Estimates for ideal, clean interfaces

Compound, Functional, Remark, Ideal work of separation [J/m2]
tetragonal Ta₂Ni(101)/hexagonal Ru(101̄1) junction, ML-predicted r²SCAN+rVV10, -, 6.01
Li(110) on TiSi-ended Ti5Si3(10−11) (Mn5Si3 structure), ML-predicted r²SCAN+rVV10, "this method has passed no lab check, and failed one on pairs that react", 1.94
trigonal Ni₂In₃(101̄0)/hexagonal Hf(101̄0) junction, ML-predicted r²SCAN+rVV10, -, 3.46
Pnma TlAgTe(100) on R-3 ZnPtF6(01-12), ML-predicted r²SCAN+rVV10, -, 0.6
I41md TaAs(103) on Pm-3m NiAl(110), ML-predicted r²SCAN+rVV10, -, 1.89
cubic SrCl₂(110)/orthorhombic BaPbO₃(001) junction, ML-predicted r²SCAN+rVV10, -, 0.71
bcc Ta(110)/orthorhombic SrSi₆N₈(100) junction, ML-predicted r²SCAN+rVV10, this method failed a lab check: work of separation, 3.42
marcasite-type NiSb₂(010)/B2 TbMg(111) junction, ML-predicted r²SCAN+rVV10, -, 2.5
Pm-3m VTc(110) on P63mc CdSe(0001)A, ML-predicted r²SCAN+rVV10, this method failed a lab check: work of separation, 2.15
Pm-3m YZn(110) on F-43m NdPdBi(110), ML-predicted r²SCAN+rVV10, this method failed a lab check: work of separation, 2.1
C15 MgCu₂(111)/tetragonal Ta₅Si₃(110) junction, ML-predicted r²SCAN+rVV10, -, 3.61
interface between Pt(111) and 4H-structured SiC(101̄0), ML-predicted r²SCAN+rVV10, this method failed its lab check, 3.83
P63/mmc ZrNi3(0001) on I4/mmm TaNi2(001), ML-predicted r²SCAN+rVV10, -, 4.29
CaCu5-type ThIr₅(101̄0)/tetragonal Nb₅Se₄(100) junction, ML-predicted r²SCAN+rVV10, -, 1.86
fcc Pd(110)/cubic YH₂(110) junction, ML-predicted r²SCAN+rVV10, -, 3.62
CaFe2O4-type SrY₂O₄(001)/cubic ZnAl₂O₄(110) junction, ML-predicted r²SCAN+rVV10, -, 1.85
interface between Fe(110) and Ti-terminated Ti₂SnC(0001), ML-predicted r²SCAN+rVV10, "this method has passed no lab check, and failed one on pairs that react", 4.64
orthorhombic K₂PtS₂(011)/orthorhombic LiC(011) junction, ML-predicted r²SCAN+rVV10, -, 0.41
orthorhombic GeF₂(100)/orthorhombic MgSiN₂(010) junction, ML-predicted r²SCAN+rVV10, -, 1.36
hexagonal Ta₄AlC₃(0001)/hexagonal AlN(0001)A junction, ML-predicted r²SCAN+rVV10, this method failed a lab check: work of separation, 4.21
α-Pt₂Si(100)/orthorhombic ScAlO₃(100) junction, ML-predicted r²SCAN+rVV10, this method failed a lab check: work of separation, 1.23
Fm-3m Ir2P(111) on Pm-3m LaSn3(100), ML-predicted r²SCAN+rVV10, -, 2.88
rock-salt TbAs(100)/orthorhombic CaAg(010) junction, ML-predicted r²SCAN+rVV10, -, 1.27
CuZn(110) on Mg-ended MgB2(0001) (aluminium diboride structure), ML-predicted r²SCAN+rVV10, "this method has passed no lab check, and failed one on pairs that react", 2.43
orthorhombic Cr₃C₂(001)/tetragonal ZnCN₂(100) junction, ML-predicted r²SCAN+rVV10, this method failed a lab check: work of separation, 1.47
Pm-3m Ti3AlN(110) on Pnnm CaCl2(110), ML-predicted r²SCAN+rVV10, this method failed a lab check: work of separation, 0.79
interface between Sc(0001) and ThO₂(110), ML-predicted r²SCAN+rVV10, this method failed a lab check: a work of adhesion's change between two substrates, 1.69
I4/mcm Ta2Si(211) on R-3m NaHF2(11-20), ML-predicted r²SCAN+rVV10, this method failed a lab check: work of separation, 0.78
monoclinic MoO₂(101̄)/hexagonal TaSi₂(0001) junction, ML-predicted r²SCAN+rVV10, -, 2.3
Im-3m Na(111) on C2/m CuAl(001), ML-predicted r²SCAN+rVV10, -, 1.46
I41/amd Mo2N(101) on P6/mmm SrPd5(10-10), ML-predicted r²SCAN+rVV10, -, 4.64
rutile IrO₂(110)/cubic FeSi(100) junction, ML-predicted r²SCAN+rVV10, this method failed a lab check: work of separation, 3.16